Estimates, from a fitted model

# ML-estimated static dielectric constant; ML-estimated hardness [GPa]; ML-estimated volume per atom [Å³]; ML-estimated highest phonon frequency [wavenumbers]; ML-estimated incompressibility [gigapascals]
MgLaFeO4, 22.5 7.4 11.93 700 150
Ca1 Li2 O12 V4, 8.9 4.45 13.24 1000 49.5
Br1 Nb2 O24 P7 Tl2, 13.1 5.3 15.35 1300 34.7
SrBrI, 8.9 0.466 35.2 150 25.4
Ga0.15Al0.85N, 9.3 17.2 10.60 800 204
orthorhombic Ge₀.₉₉Si₀.₀₁ (Cmcm), 17.0 5.9 22.8 340 71
Ge3 O9 Sr1 Ti1, 12.6 7.6 13.48 940 103
SrHf0.2Ti0.8O3, 205 9.6 12.21 750 164
ordered Ba₀.₂₅Ca₀.₇₅O, 17.1 6.0 15.69 410 99
NaCl₀.₃Br₀.₇O₃, 6.0 1.76 15.05 940 28.6
YBrO4, 9.4 3.34 14.51 800 70
Al3 Ce1 O16 P4, 6.5 10.3 12.32 1200 80
LiNb3P2O13, 20.2 7.2 12.75 1200 76
GaF2.85O0.15 (R-3c), 6.6 4.68 11.57 730 39.1
cubic Ba3 Mg1 O4 (Fm3̄m), 23.2 4.88 18.56 470 82
EuCuOS, 16.4 3.51 16.07 420 96